Machine-learning estimates, not calculations

At the estimated r2SCAN+rVV10 level, Li(110) in contact with TaN-terminated ε-TaN-type TaN(0001) (remark: this method has passed no lab check, and failed one on pairs that react) shows an interface separation energy of 2.86 J/m².
According to estimated r2SCAN+rVV10, Sb(0001) in contact with RhSi(110) (remark: this method has passed no lab check, and failed one on pairs that react) has an interface separation energy of 0.93 J/m².
At the estimated r2SCAN+rVV10 level, Fm-3m ThN(111) on P-3m1 Ho2O2Se(0001) (remark: this method failed a lab check: work of separation) shows a work of separation per unit area of 3.01 J/m².
According to estimated r2SCAN+rVV10, Co(0001) in contact with B-terminated HfB$_2$(0001) (remark: this method has passed no lab check, and failed one on pairs that react) has an interface separation energy of 5.09 J/m².